Note: every value here is a machine-learned estimate of the named method's result; none was calculated or measured. Some random noise has been added.

[ML-predicted hybrid DFT (HSE06)] The binding energy (positive if they attract) (between neutral defects) for the Zr–Si complex (Zr<sub>i</sub>–Si<sub>S</sub>) in cubic ZnS is about 5.1 eV.
For the lead(001)/TaN-terminated ε-TaN-structured tantalum nitride (112̄1) boundary decorated with a sheet density of 1.3e15 C atoms per cm² (remark: this method has passed no lab check, and failed one on pairs that react), ML-predicted r2SCAN+rVV10 gives the work of separation as about 0.5 J/m2.
This section concerns an interstitial H atom at the interface of Ta₀.₉Nb₀.₁O₂.₅ on silicon(001) (remark: an idealized interface; a learned potential made the glass), whose interface segregation energy (lowest-energy interface site minus semiconductor bulk site) in ML-predicted DFT (r2SCAN) is about -0.5 eV.
Modelling the nearest-neighbour configuration of a single Au adatom and the H-on-Se substitution in molybdenum diselenide monolayer with ML-predicted hybrid DFT (HSE06), one finds that the association energy (energy released on pairing, with all species neutral) is 2.13 eV.
For the Zn_i–C_O complex in cubic yttria, we find the ML-predicted hybrid DFT (HSE06) binding energy (positive if they attract) (between neutral defects) to be about 5.5 eV.
Checked the ML-predicted DFT (r2SCAN) minimum segregation energy (interface minus semiconductor interior, at the most favourable site) for a single H interstitial at the silicon(001) face beneath a layer of Al₀.₆Nd₀.₄O₁.₅ (remark: an idealized interface; a learned potential made the glass) and got -0.92 eV.
For reference, the ML-predicted hybrid DFT (HSE06) binding energy (positive if they attract) (between neutral defects) for a defect pair of interstitial zirconium and interstitial molybdenum in anatase (titania) is about 0.08 eV.
For the E$_{bind}$ (neutral defects, positive if bound) of Sc on Sn's site next to interstitial O in alpha-SnO (P4/nmm), ML-predicted hybrid DFT (HSE06) yields 1.19 eV.
In the case of the copper(111)/Ru-terminated ruthenium monosilicide (111) interface after the addition of 8.8e14 N atoms per square centimetre (remark: not checked against measurements), the relaxed work of separation (impurity left on the energetically preferred surface) from ML-predicted DFT (r2SCAN) is 1.7 J/m2.
The ML-predicted DFT (r2SCAN) minimum segregation energy (interface minus semiconductor interior, at the most favourable site) for a substitutional In atom at the interface that germanium(001) forms with vanadium (bcc) (remark: an idealized interface) is about -0.6 eV.
The predicted E$_{bind}$ (positive = bound) for neutral defects for a defect pair of Ru in an interstitial position and Nb in an interstitial position in diamond cubic elemental silicon (#227), using ML-predicted hybrid DFT (HSE06), is 1.0 eV.
Applied to the In_Ge substitutional defect at the boundary between germanium(111) and a film of YIn₃ (relaxed from COD 1539399) (remark: an idealized interface), ML-predicted DFT (r2SCAN) gives the best-site segregation energy (interface minus semiconductor interior) as about -1.1 eV.
Density functional theory with ML-predicted hybrid DFT (HSE06) puts the binding energy (neutral pair from neutral constituents, positive if bound) for a Li–W defect pair ($\mathrm{Li_{Ge}}$–$\mathrm{W_{Ge}}$) in zinc-blende SiGe (ordered mixed crystal) at 0.7 eV.
The ML-predicted DFT (r2SCAN) result for the interface segregation energy (lowest-energy interface site minus semiconductor bulk site) of Sb on a host lattice site at the buried interface of CaGe-covered silicon(110) (remark: an idealized interface) is -1.59 eV.
With ML-predicted DFT (r2SCAN), the work of separation after relaxation for aluminum(111) deposited over P impurities at 5.5e14 cm⁻² on hafnium carbide (110) (remark: not checked against measurements) is 1.8 J/m2.
Checked the ML-predicted r2SCAN+rVV10 work of adhesion (energy per area to part the interface into relaxed surfaces, leaving the impurity where the energy is lower) for the silver(111)/TaN-terminated ditantalum nitride (112̄1) boundary decorated with H at a coverage of 0.40 ML (remark: this method has passed no lab check, and failed one on pairs that react) and got 1.9 J/m2.
The ML-predicted r2SCAN+rVV10 prediction for the work of separation after relaxation of the antimony(0001)/tungsten dioxide (111) interface with 3.6 Si atoms per square nanometre (remark: this method has passed no lab check, and failed one on pairs that react) is 1.0 J/m2.
For the work of separation (relaxed separated slabs minus the joined interface, per unit area, with the impurity on its preferred side) for ruthenium aluminide (110) on Y-terminated yttrium diboride (112̄1) with Al at a coverage of 0.67 ML where the two meet (remark: not checked against measurements), the ML-predicted DFT (r2SCAN) value is about 2.6 J/m2.
